Approximate values from a learned model for known or invented materials (not calculations).

## trigonal CoSi2Se3 in P-3m1
ML-DFT-r2SCAN results
unscreened intraband plasma energy: 2.6 eV

## tetragonal BiIn4Te2 in I41/amd
ML-r2SCAN+rVV10 results
unscreened intraband plasma energy: 3.6 eV

## tetragonal IrMg4 in I4/mmm
ML-DFT-r2SCAN results
unscreened intraband plasma energy: 5.6 eV

## orthorhombic Fe12Ge3P in Pmmm
ML-DFT-r2SCAN results
unscreened intraband plasma energy: 4.3 eV